* Co$_7$NiO$_8$ (#121): ML-r2SCAN+U estimated VBM–CBM gap 1.54 eV
* Hf$_{10}$VSb$_5$ (#97): ML-r2SCAN compression modulus 128 GPa
* Tb$_3$SiBr$_3$ (#214): ML-r2SCAN+rVV10 free-carrier plasma frequency 2.02 eV
* LiSbF$_6$ (#148), Mo$_{Sb}$: ML-r2SCAN with HSE06 band edges (remark: further charges may be stable) ε(−/0) − E$_v$ 6.81 eV
* cubic Laves phase HfCr$_2$(331): ML-r2SCAN surface energy σ 2.28 J m⁻²
* interface between ZrGa$_2$ and AlAs(001): ML-r2SCAN with HSE06 band edges (remark: this method failed a lab check) n-type Schottky barrier height 0.71 eV
* CaOs gate electrode on amorphous HfO$_2$: ML-r2SCAN (remark: a learned potential made the glass) unrelaxed work of separation 2.63 J m⁻²
* Fr2Ag4B3F20 (C2/c), (110) surface: ML-r2SCAN E$_{vac}$ − E$_{VBM}$ 7.71 eV
* TaNi$_2$Sn$_6$BiSb (#71): ML-r2SCAN free-carrier plasma frequency 3.51 eV
* crystalline Ir$_3$AgC$_4$ gate electrode on amorphous ZrO$_2$, interfacial oxygen 4.5 nm⁻²: ML-r2SCAN (remark: a learned potential made the glass) unrelaxed work of separation 2.98 J m⁻²
* InHf$_2$P$_3$ (#71): ML-r2SCAN estimated VBM–CBM gap 0.00 eV
* SrCa$_2$Ni$_6$P$_6$ (#71): ML-r2SCAN compression modulus 105 GPa
* Cu$_3$Au(111) on top of B-ended MoB$_2$(0001) (rhombohedral MoB$_2$ type): ML-r2SCAN+rVV10 (remark: this method failed a lab check) interfacial work of separation 2.94 J m⁻²
* Li2MgSiO4 (I-42m): ML-HSE06 estimated VBM–CBM gap 6.76 eV
* monolayer PtS2 on 1T-TaS2: ML-r2SCAN+rVV10 with HSE06 band edges (remark: this method failed a lab check) n-type Schottky barrier height 0.96 eV
* CaMn(BO$_3$)$_2$ (#148): ML-r2SCAN formation energy per atom -2.64 eV/atom
* KNb(PO$_4$)$_2$ (#12): ML-r2SCAN compression modulus 34.2 GPa
* Ba(110) on top of In$_2$O$_3$(0001) (corundum structure): ML-r2SCAN+rVV10 with HSE06 band edges n-type Schottky barrier height -0.74 eV
* Ce$_4$Ta$_4$P$_7$C(100) (#123): ML-r2SCAN electron work function 3.79 eV
* BaMgThTiO6 (Cm): ML-r2SCAN hole effective mass m$_h$* 2.57 m_0
* GaAs$_{0.375}$P$_{0.625}$/GaAs interface, (001) orientation, at the in-plane lattice constant of GaSb: ML-HSE06 + spin-orbit coupling (remark: this method failed a lab check) conduction band step from GaAs$_{0.375}$P$_{0.625}$ to GaAs -0.15 eV
* K3CuSn4 (P31m): ML-r2SCAN, quasi-harmonic to first order mean linear thermal expansion coefficient at 300 K from r2SCAN 23.4 10⁻⁶/K
* Ga$_5$AsN$_6$ (#12), at a temperature of 300 K: ML-r2SCAN isotopically pure κ$_{ph}$ 10.6 W/m-K
* Tm$_2$Sn(SeO$_4$)$_2$(WO$_3$)$_2$ (#2): ML-r2SCAN (remark: without LO-TO splitting) highest phonon wavenumber at q = 0 (without LO–TO splitting) 976 1/cm
* Sc$_{13}$Sn$_3$C$_6$N$_{10}$ (#7), neutral v$_{Sc}$, Sc-rich conditions: ML-r2SCAN ΔE$_f$ 5.05 eV
* 1L-PtS$_2$/Sb(0001): ML-r2SCAN+rVV10 with HSE06 band edges (remark: this method failed a lab check) n-type Schottky barrier height 0.45 eV
* Si$_{0.96875}$Ge$_{0.03125}$/Ge interface, (110) orientation, at the in-plane lattice constant of Ge: ML-HSE06 + spin-orbit coupling (remark: this method failed a lab check) valence band step from Ge to Si$_{0.96875}$Ge$_{0.03125}$ -0.55 eV
* CaFe$_2$P$_2$(101) (#139): ML-r2SCAN electron work function 4.65 eV
* amorphous CaMgO$_2$ deposited on 4H-SiC: ML-r2SCAN with hybrid band edges (remark: a learned potential made the glass; this method failed a lab check) conduction band discontinuity (CaMgO$_2$ relative to 4H-SiC) -0.37 eV
* LiMgO(110) (#139): ML-r2SCAN E$_{vac}$ − E$_{VBM}$ 2.83 eV
* LiZr$_3$Au$_2$N (#227): ML-r2SCAN formation energy per atom -0.95 eV/atom
* Nb$_{0.69}$S$_{0.19}$Ge$_{0.12}$ glass: ML-r2SCAN+rVV10 (remark: a learned potential made the glass) elastic modulus 145 GPa